# Estimates from a network trained on simulations for real and hypothetical materials

Calculations on CoIr on top of a-HfO2, interfacial oxygen 2 nm⁻² with ML-r²SCAN (remark: a learned potential made the glass; this method failed a lab check) yield an effective work function of the metal on the dielectric of 4.93 eV.
Calculations on crystalline SbAlN2 on top of a-HfSiO4 with ML-r²SCAN (remark: a learned potential made the glass; this method failed a lab check) yield an effective work function of the metal on the dielectric of 4.31 eV.
Calculations on Re3Sr on top of a-HfO2 with ML-r²SCAN (remark: a learned potential made the glass; this method failed a lab check) yield an effective work function of the metal on the dielectric of 3.29 eV.
Calculations on largely disordered AlSi on top of a-HfO2, interfacial oxygen 2 nm⁻² with ML-r²SCAN (remark: a learned potential made the glass; this method failed a lab check) yield an effective work function of the metal on the dielectric of 3.54 eV.
Calculations on Re3In on top of a-ZrO2 with ML-r²SCAN (remark: a learned potential made the glass; this method failed a lab check) yield an effective work function of the metal on the dielectric of 4.18 eV.
Calculations on Tl3Sn on top of a-Al2O3 with ML-r²SCAN (remark: a learned potential made the glass; this method failed a lab check) yield an effective work function of the metal on the dielectric of 3.86 eV.
With ML-r²SCAN, we obtain for crystalline MoAlN2 on top of a-Al2O3 (remark: a learned potential made the glass; this method failed a lab check) an effective work function of the metal on the dielectric of 3.34 eV.
Calculations on crystalline Hf3ZrN4 on top of a-SiO2 with ML-r²SCAN (remark: a learned potential made the glass; this method failed a lab check) yield an effective work function of the metal on the dielectric of 4.66 eV.
With ML-r²SCAN, we obtain for crystalline NbTaC2 on top of a-HfO2 (remark: a learned potential made the glass; this method failed a lab check) an effective work function of the metal on the dielectric of 4.00 eV.
With ML-r²SCAN, we obtain for Fe3Ca on amorphous Al2O3 (remark: a learned potential made the glass; this method failed a lab check) an effective work function of the metal on the dielectric of 3.34 eV.
Calculations on GaZr on top of a-SiO2 with ML-r²SCAN (remark: a learned potential made the glass; this method failed a lab check) yield an effective work function of the metal on the dielectric of 4.00 eV.
Calculations on CoZn on top of a-Al2O3, interfacial oxygen 7 nm⁻² with ML-r²SCAN (remark: a learned potential made the glass; this method failed a lab check) yield an effective work function of the metal on the dielectric of 5.04 eV.
With ML-r²SCAN, we obtain for crystalline TaAlN2 on top of a-Al2O3 (remark: a learned potential made the glass; this method failed a lab check) an effective work function of the metal on the dielectric of 4.03 eV.
Calculations on LuNi on amorphous HfSiO4 with ML-r²SCAN (remark: a learned potential made the glass; this method failed a lab check) yield an effective work function of the metal on the dielectric of 3.79 eV.
Calculations on crystalline Ir3Cu on amorphous ZrO2 with 4.5 O/nm² between them with ML-r²SCAN (remark: a learned potential made the glass; this method failed a lab check) yield an effective work function of the metal on the dielectric of 5.45 eV.
Calculations on crystalline Ir3Ti on top of a-HfO2 with ML-r²SCAN (remark: a learned potential made the glass; this method failed a lab check) yield an effective work function of the metal on the dielectric of 4.58 eV.